# Learned estimates of DFT results

compound & symmetry & system & method & remark & result \\
\hline
Y$_{2}$Si$_{2}$O$_{7}$ (YPS) & C2/m, monoclinic & (1 1 0)-oriented surface & ML-r2SCAN & - & ionization potential 6.6 eV \\
amorphous Sb15Si10Se66Te9 & - & - & ML-r2SCAN with HSE06's shift & a learned potential made the glass; this method failed a lab check & predicted Tauc optical gap 1.3 eV \\
tetragonal W$_{2}$B (101)/tetragonal CaMoO$_{4}$ (001) contact & - & - & ML-r2SCAN+rVV10 with HSE06 band edges & this method failed a lab check & electron Schottky barrier 0.5 eV \\
Fe2Sr2C3 & C2/m & - & ML-r2SCAN & - & bulk modulus B$_{0}$ 80 GPa \\
B2 TbZn (100)/orthorhombic Bi$_{2}$MoO$_{6}$ (100) contact & - & - & ML-r2SCAN+rVV10 with HSE06 band edges & this method failed a lab check; 4f levels left out & electron Schottky barrier 0.2 eV \\
SrCaSn intermetallic & Pnma, orthorhombic & - & ML-r2SCAN & - & electronic part of the relative permittivity (ε$_{el}$) 13 \\
PtZrRh$_{2}$ intermetallic & P4/mmm, tetragonal & (1 1 0)-oriented surface & ML-r2SCAN & - & surface energy per unit area 2.5 J/m^2 \\
Hf$_{2}$Co$_{5}$Cu$_{2}$Ge (hafnium cobalt copper germanide) & Cmcm, orthorhombic & - & ML-r2SCAN & - & plasma frequency 2.4 eV \\
Si$_{3}$CCl$_{8}$ & P$\bar{1}$, triclinic & - & ML-r2SCAN+rVV10 & - & heat of formation -1.2 eV atom⁻¹ \\
ScTa$_{4}$GaC$_{4}$ (scandium tantalum gallium carbide) & P6$_{3}$/mmc, hexagonal & neutral V$_\text{Ga}$ center, Ga-rich limit & ML-r2SCAN & - & formation energy 2.3 eV \\
amorphous Sn57Ta34Ge9 oxide & - & - & ML-r2SCAN+rVV10 & a learned potential made the glass & density (d) 6.8 g/cm³ \\
CaZrO$_{3}$/CaHfO$_{3}$ heterostructure, (001) orientation, at the in-plane lattice constant of SrTiO$_{3}$ & - & - & an ML model of a dielectric-dependent hybrid+SOC & this method failed a lab check & ΔE$_{c}$ (second layer relative to the first layer) 0.6 eV \\
SrHf$_{2}$O$_{5}$ (strontium hafnium oxide) & Fddd, orthorhombic & - & ML-r2SCAN & - & predicted band gap 4.4 eV \\
CaPb$_{3}$Te$_{4}$ (calcium lead telluride) & Cmmm, orthorhombic & - & ML-r2SCAN & - & heat of formation -0.8 eV atom⁻¹ \\
a-B-Si-Ir (35 at.% Si and 22 at.% Ir, balance B) & - & - & ML-r2SCAN & a learned potential made the glass; the modulus is about 15% above a fully relaxed glass's & Young modulus 148 GPa \\
Ca$_{2}$ScN$_{3}$ (calcium scandium nitride) & Cmc2$_{1}$, orthorhombic & (1 1 0)-oriented surface, from the bulk band edges & ML-HSE06 & - & ionization potential 3.4 eV \\
Nb4N5 on SiGe(110) & - & - & ML-r2SCAN with HSE06 band edges & this method failed a lab check & electron Schottky barrier 0.8 eV \\
Sc$_{3}$RhS$_{6}$ (scandium rhodium sulfide) & R$\bar{3}$, rhombohedral & - & ML-r2SCAN and r2SCAN+rVV10 & - & electronic part of the relative permittivity (ε$_{el}$) 9 \\
ScIn$_{3}$/InP (110) stack & - & - & ML-r2SCAN with HSE06 band edges & this method failed a lab check & electron Schottky barrier 0.1 eV \\
amorphous lead bismuth niobium oxide (Pb$_{0.72}$Bi$_{0.17}$Nb$_{0.11}$O$_{1.25}$) & - & - & ML-r2SCAN+rVV10 & a learned potential made the glass & formation energy per atom -1.5 eV atom⁻¹ \\
MnCo$_{10}$Ga$_{9}$ intermetallic & I4/m, tetragonal & - & ML-r2SCAN & - & bulk modulus B$_{0}$ 176 GPa \\
Pt2SeO3 & R-3 & temperature: 300 & ML-r2SCAN+rVV10 & - & isotope-pure κ$_{ph}$ at T = 300 K, averaged over directions (BTE, r2SCAN) 39 W m-1 K-1 \\
Nd3PbN & Pm-3m & - & ML-r2SCAN & - & bulk modulus B$_{0}$ 81 GPa \\
In0.25Ga0.75Sb/Cd0.1875Mg0.8125Se on InP(001) & - & - & ML-HSE06+SOC & this method failed a lab check & ΔE$_{c}$ (second layer relative to the first layer) 0.0 eV \\